Estimated by a model fitted to DFT

We ran estimated DFT-HSE06 on the complex formed by a tin-for-lanthanum substitution and interstitial carbon in hexagonal La2O3 in P-3m1 and found that its binding energy (positive if they attract) (Sn_La(-3) + C_i(-2) → Sn_La–C_i(-5)) is 0.26 eV.
When the complex formed by a hafnium-for-aluminum substitution and interstitial sodium in theta-Al2O3 is calculated with ML-predicted DFT-HSE06, the binding energy (positive if they attract) (Hf_Al(+1) + Na_i(+1) → Hf_Al–Na_i(+2)) is -0.41 eV.
We ran surrogate DFT-HSE06 on the complex formed by a phosphorus-for-silicon substitution and a missing carbon atom in 4H-SiC and found that its binding energy (positive if they attract) (Fermi level at mid-gap) is 0.88 eV.
When the complex formed by a fluorine-for-arsenic substitution and interstitial lithium in GaAs is calculated with surrogate DFT-HSE06, the binding energy (positive if they attract) (between neutral defects) is 0.67 eV.
When the complex formed by a calcium-for-indium substitution and a strontium-for-indium substitution in bixbyite In2O3 in Ia-3 is calculated with ML-DFT-HSE06, the binding energy (positive if they attract) (between neutral defects) is 0.74 eV.
We ran surrogate DFT-HSE06 on the complex formed by an arsenic-for-oxygen substitution and a carbon-for-oxygen substitution in β-Ga2O3 and found that its binding energy (positive if they attract) (As_O(-1) + C_O(0) → As_O–C_O(-1)) is 1.56 eV.
When the complex formed by interstitial cobalt and interstitial nickel in 2H-MoS2 is calculated with estimated DFT-HSE06, the binding energy (positive if they attract) (Co_i(+1) + Ni_i(0) → Co_i–Ni_i(+1)) is 0.05 eV.
We ran ML-DFT-HSE06 on the complex formed by a tungsten-for-zinc substitution and a gallium self-interstitial in monoclinic InGaZnO4 in P2/m (ordered arrangement of the alloy atoms) and found that its binding energy (positive if they attract) (between neutral defects) is 0.86 eV.
When Mg on Si's site next to P on Ge's site in zinc-blende SiGe in F-43m (an ordered alloy) is calculated with surrogate DFT-HSE06, the binding energy (positive if they attract) (Mg_Si(-2) + P_Ge(+1) → Mg_Si–P_Ge(-1)) is 1.34 eV.
We ran ML-predicted DFT-HSE06 on the complex formed by an antimony-for-beryllium substitution and interstitial copper in wurtzite BeO and found that its binding energy (positive if they attract) (Sb_Be(+3) + Cu_i(+1) → Sb_Be–Cu_i(+4)) is -1.86 eV.
We ran ML-predicted DFT-HSE06 on the complex formed by an oxygen-for-nitrogen substitution and a gallium self-interstitial in GaN and found that its binding energy (positive if they attract) (O_N(+1) + Ga_i(+1) → O_N–Ga_i(+2)) is -0.3 eV.
We ran estimated DFT-HSE06 on the complex formed by a hafnium-for-zinc substitution and a magnesium-for-zinc substitution in ZnO and found that its binding energy (positive if they attract) (Fermi level at the conduction band's bottom) is 0.02 eV.